Task: estimate the ML-PBEsol+U result for Ca$_3$O$_7$W$_2$ [R3m].
Answer: lattice contribution to the static dielectric constant 11.5

Task: estimate the ML-r²SCAN+U and HSE06 result for LiFe2AsSe2O12 [R3].
Answer: lattice contribution to the static dielectric constant 8.0